## Ag$_{10}$Al$_{2}$As$_{10}$Au$_{3}$GaZn$_{4}$ (C2)
ML-HSE results
estimated E$_{gap}$: 0.07 eV